Output of a DFT surrogate for possibly hypothetical materials (not calculations).

Ca₀.₅Pb₀.₅Zr₀.₇₅Hf₀.₂₅O₃/AgNbO₃ heterojunction on K₀.₅Na₀.₅TaO₃(001) / an ML model of a dielectric-dependent hybrid + SOC (remark: this method failed a lab check) / valence band offset Ev(Ca₀.₅Pb₀.₅Zr₀.₇₅Hf₀.₂₅O₃) − Ev(AgNbO₃): 0.31 eV
Ag₃Pt₂Au (space group #12) / ML-DFT (r2SCAN) / estimated energy gap: 0.00 eV
YRuRh₂C (space group #123), (001) face / an ML model of the study of adsorption in HSE06+D4 (starting from r²SCAN's structures) / ΔE_ads(CO) at the HSE06-D4 level: -2.73 eV
MnBe15Se4O12 (space group P4/mmm), at 300 K / ML-r²SCAN+rVV10 / isotopically pure lattice thermal conductivity: 36 W m⁻¹ K⁻¹
P42/mnm TaO2(101) on I4/mcm CsN3(100) / ML-r²SCAN+rVV10 with HSE06 band edges (remark: this method failed a lab check) / electron Schottky barrier: 1.21 eV
KIn₃Au₂ (space group #191) / ML-DFT (r2SCAN) / electrical resistivity at 300 K: 21.5 uOhm cm
LiCrP₂Se₆ (space group #14), (100) face / ML-DFT (r2SCAN) / ionization energy: 5.93 eV
Cs3KOs2O8 (space group P-3m1), neutral O vacancy, O-rich / ML-DFT (r2SCAN) / defect formation energy: 2.60 eV